Estimated by a model fitted to DFT

When the Cu–Li complex (Cu_i–Li_i) in monoclinic HfO2 is calculated with estimated HSE06 hybrid DFT (remark: shallow levels aren't counted), the transition level above valence band (+4/+3) is 0.46 eV.
When the Pt–H complex (Pt_C–H_i) in 4H-SiC is calculated with estimated HSE06 hybrid DFT (remark: shallow levels aren't counted), the transition level above valence band (+1/0) is 1.54 eV.